Output of a DFT surrogate for known or invented materials (not calculations).

Calculations on UK2Cl2O2F10 in Ama2 with ML-r²SCAN yield a r2SCAN gap without the coupling of 2.1 eV. Calculations on the yttrium magnesium hafnium oxide Y2MgHfO6 in P21/c with ML-r²SCAN yield a r2SCAN gap without the coupling of 5.5 eV. With ML-r²SCAN, we obtain for RbSi9SbSe2O25 in Pc a r2SCAN gap without the coupling of 4.2 eV. Calculations on the rubidium lead zinc sulfide Rb2PbZn2S4 in C2/m with ML-r²SCAN yield a r2SCAN gap without the coupling of 2.0 eV. Calculations on C12H25SeO13 in P1 with ML-r²SCAN yield a r2SCAN gap without the coupling of 3.2 eV. Calculations on K2AsVO6 in Fm-3m with ML-r²SCAN yield a r2SCAN gap without the coupling of 1.5 eV. With ML-r²SCAN, we obtain for Nd2GdSe2S4 in Pna21 (remark: 4f levels left out) a r2SCAN gap without the coupling of 0.6 eV. With ML-r²SCAN, we obtain for the magnesium aluminum zinc sulfide Mg4Al2ZnS8 in P21 a r2SCAN gap without the coupling of 3.9 eV. With ML-r²SCAN, we obtain for C5H5NO3Cr in P21/c a r2SCAN gap without the coupling of 3.2 eV. With ML-r²SCAN, we obtain for La2H2I3Br in P3m1 a r2SCAN gap without the coupling of 3.4 eV. With ML-r²SCAN, we obtain for the tin telluride Sn2Te5 in C2/m a r2SCAN gap without the coupling of 0.2 eV. With ML-r²SCAN, we obtain for C6H15HgO13P3 in P-1 a r2SCAN gap without the coupling of 3.4 eV.